# Values estimated by a neural network for known or invented materials

With ML-r2SCAN, we obtain for a neutral vacancy on the Fe sublattice in ordered BaAl$_{1.5}$Ga$_{0.5}$Fe in #139 (under iron-rich conditions) a defect formation energy of 0.70 eV.
Calculations on a neutral vacancy on the Pt sublattice in Ba$_4$ZnPt$_3$ in #25 (under platinum-rich conditions) with ML-r2SCAN yield a defect formation energy of 1.49 eV.